Estimates, from a fitted model

Columns: ML-estimated Young's modulus [GPa]; ML-estimated hardness [GPa]; ML-estimated room-temperature thermal conductivity [W/(m K)]
YbCeTc$_{2}$: 76, 2.8, 10.9
Zn$_{126}$Pt$_{13}$: 115, 3.4, 48.5
P4/mbm Dy2MgSi1.8Ge0.2: 147, 6.0, 11.8
Co$_{0.88}$Pd$_{0.12}$: 208, 2.3, 91
Pnma SrSnS3: 70, 2.4, 1.06
Os$_{9}$W$_{4}$N$_{12}$: 325, 16, 40.3
Mn$_{3}$N: 227, 9, 12.3
In$_{7}$Nb$_{3}$Ti$_{7}$O$_{3}$: 170, 5.5, 2.26
Be$_{3}$P$_{2}$: 178, 9, 19.6
Sc$_{5}$Pb (No. 155): 87, 2.0, 2.28
LaGd$_{2}$NbO$_{7}$: 176, 7.2, 0.90
NiCoSb: 148, 4.2, 22.8
TbYb$_{2}$Hg$_{4}$: 63, 1.5, 18.0
Al$_{0.51}$Zr$_{2}$Bi$_{0.49}$C: 209, 4.7, 19.9
Ni$_{3.02}$Ti$_{0.98}$N$_{0.86}$: 227, 7.5, 10.3
Tm$_{2}$MgSn$_{2}$: 102, 3.4, 16.5